Surrogate-model predictions

When β-PbF₂(110) grown on hexagonal AgCoO₂(10-10) is calculated with surrogate r2SCAN+rVV10, the work of separation is 0.5 J m-2.